Approximate values: calculated results with some random noise added.

Estimated E_v(first layer) - E_v(second layer) for the AlN/AlₓGa₁₋ₓN (x = 0.1875) interface on a (0001) GaN substrate (remark: this method failed a lab check: barrier for holes) (approximate HSE06 with spin–orbit coupling): -0.44 eV.
Property: rigid work of separation; system: a RhSr/ZrO₂ gate stack (remark: a learned potential made the glass); approximate r2SCAN value: 2.35 J/m2.
Based on approximate HSE06, the E_c(GaAs) - E_c(Ge) for the GaAs/Ge(110) interface is estimated at 0.02 eV.
Modelling a Σ5(310) GB in Cu with interstitial S at site 1 with approximate r2SCAN (VASP, on a learned potential's structure, cutoff ev: 450, mesh ang: 32), one finds that the GB segregation energy E_seg per defect is about -0.83 eV.
[approximate PBE0] The association energy (positive = bound) for (Cl_O–Vac_Zn)[-1] from Cl_O[+1] + Vac_Zn[-2] for the Cl–vacancy complex (Cl_O–Vac_Zn) in zincite (ZnO) is 1.58 eV.
For Br dissolved in Ir at 400 K, approximate r2SCAN gives the Gibbs energy of GB segregation as about -1.8 eV.
The entry for V3Ir on InAs(110) (remark: this method failed its lab check) records the approximate r2SCAN with HSE06 band edges p-type Schottky barrier as about 0.10 eV.
Evaluating the interface segregation energy with respect to a bulk-like site in Si₀.₇₅Ge₀.₂₅ for an interfacial S_Ge or S_Si defect in the Si₀.₇₅Ge₀.₂₅/Si(001) heterostructure (areal density 1.69 × 10¹⁴ cm⁻²) (remark: the alloy is an ordered stand-in) with approximate r2SCAN gives about 0.1 eV.
